These calculated values have been blurred a little, so none is exact

bixbyite scandium oxide, vacancy–Zr defect pair (V_O–Zr_Sc)
functional: approximate hybrid DFT (HSE06)
acceptor ionization energy (0/−1): 5.44 eV

La2O3 [P-3m1], Co migration by the interstitial mechanism, hexagonal, charge 0, unpaired electrons: 1
functional: approximate DFT (r2SCAN)
barrier to migration along the (0 0 1) plane: 0.74 eV

zinc-blende GaAs [F-43m], Mg on Ga's site next to O on As's site
functional: approximate hybrid DFT (HSE06)
remark: the host may rearrange around O_As(-1)
pair binding energy ((Mg_Ga–O_As) (q = -2) from Mg_Ga (q = -1) + O_As (q = -1), energy released on pairing): 1.08 eV

gallium nitride, Ga–In defect pair (Ga_i–In_Ga)
functional: approximate hybrid DFT (HSE06)
pair binding energy (Fermi energy at the valence band edge, energy released on pairing): 0.4 eV